Estimates, from a fitted model

For each compound: ML-estimated highest Raman-active frequency [cm-1]; ML-estimated volume per atom [Å³/atom]; ML-estimated elastic modulus E [GPa]; ML-estimated point of fusion [K]
Cs$_{2}$CS$_{3}$ | 1163 32.5 13.1 731
Ba$_{2}$PtO$_{4}$ | 620 16.37 109 1794
SmRu$_{4}$Sn$_{12}$ | 230 21.7 120 1400
EuMnAu$_{5}$O$_{10}$ | 690 13.27 107 1223
PdO$_{3}$ | 799 11.27 113 851
Na4CdP2 | 338 26.6 33.6 1035
Gd3Cu2Sb3O14 | 765 12.35 181 1681
Li$_{2}$Zn$_{3}$CrO$_{8}$ | 875 11.60 88 1106
NaDy(WO$_{4}$)$_{2}$ | 925 12.57 103 1534
Co$_{2}$FeSbO$_{6}$ | 701 10.53 203 1635
CsAgO3 | 771 19.63 28.2 785
R$\bar{3}$ Nd$_{3}$CoO$_{6}$ | 639 14.00 152 2189
Ca$_{7}$Al$_{3}$ | 257 31.8 43.9 1030
Sr4Pr3V3Bi4O22 | 832 15.68 84 1451
Ba2MgSO6 | 962 13.39 141 1593
Sm2Ge2O7 | 862 13.20 154 1765